Rough figures, taken from calculations and perturbed at random

Crystal, Symmetry, Case, Functional, Remark, Result
α-quartz SiO2, -, Ga–Li defect pair (Ga_Si–Li_i), approximate HSE06, Ga_Si–Li_i(-2) can rearrange into a lower defect; the host may rearrange around Ga_Si–Li_i(-2); some electrons of Ga_Si–Li_i(-2) may be the host's own; Ga_Si–Li_i can rearrange into a lower defect, charge-state transition level (0/2-) under the CBM -0.04 eV
HfZrO4, Pc, "vacancy of O next to a vacancy of O, an ordered alloy", approximate HSE06, -, charge-state transition level (+/0) under the CBM 2.11 eV
4H-SiC, -, complex formed by B on the C site and vanadium on the Si site, approximate HSE06, at or just beyond a band edge in HSE06, charge-state transition level (+/0) under the CBM 3.27 eV
alpha-Al2O3, -, C–C defect pair (CAl–CAl), approximate HSE06, C_Al–C_Al(-4) may not be converged; C_Al–C_Al(-6) may not be converged, charge-state transition level (4-/6-) under the CBM 1.61 eV
AlN, -, Hf–Li defect pair (HfAl–LiAl), approximate HSE06, at or just beyond a band edge in HSE06, charge-state transition level (-/2-) under the CBM -0.17 eV